Sn (I41/amd), dilute Ti solute
functional: ML-r²SCAN
solution energy relative to the elemental solute: 0.6 eV

monolayer BiOI on NbS2
functional: ML-r2SCAN+rVV10
rigid work of separation: 0.3 J m⁻²

Nb–Ta–Hf–Y–O glass (10.5 at.% Nb, 9.6 at.% Ta, 5.6 at.% Hf, 5.2 at.% Y and 69.1 at.% O)
functional: ML-r²SCAN
remark: a learned potential made the glass
total dielectric constant (electronic + ionic): 20

junction between In₀.₆₈₇₅Ga₀.₃₁₂₅As₀.₇₅P₀.₂₅ and GaAs₀.₃₁₂₅Sb₀.₆₈₇₅ grown on AlP(001)
functional: ML-HSE06+SOC
remark: this method failed a lab check
valence band offset (first layer relative to the second layer): -0.8 eV